Predictions of a model fitted to DFT for real and hypothetical materials (not simulated directly):

ML-DFT-r2SCAN run on Ca2Fe3IrP4 (P-4m2, tetragonal) finished: Drude plasma energy ħΩ_p = 1.77 eV
ML-r²SCAN with HSE06 band edges run on NaZn2(BS3)Br2 (R32, rhombohedral), Be replacing B (Be_B) (remark: further charges may be stable) finished: (0/-1) charge transition level above the VBM = 1.19 eV
ML-DFT-r2SCAN run on Li2CaW2O8 (P-1) finished: estimated E_gap = 4.38 eV
ML-r²SCAN+rVV10 run on CdSe (Cmme, orthorhombic) finished: conduction-band effective mass = 0.144 m_0
ML-r²SCAN and r²SCAN+rVV10 run on CuAlSnSe4 (I-4, tetragonal) finished: ε∞ = 8.3
ML-r²SCAN with HSE06's shift run on non-crystalline (SiO2)0.611(La2O3)0.16(B2O3)0.111(Al2O3)0.118 (remark: a learned potential made the glass; this method failed a lab check) finished: estimated Tauc gap = 6.57 eV
ML-r²SCAN with HSE06 band edges run on LiVO2 (Cmc21, orthorhombic), Li-on-vanadium antisite (Li_V), at the defect's most favorable μ limit (remark: further charges may be stable) finished: ΔHf (EF = E_VBM + Eg/2) = 0.82 eV
ML-r²SCAN+rVV10 run on Ag5HgCl12 (P-1, triclinic) finished: estimated E_gap = 0.31 eV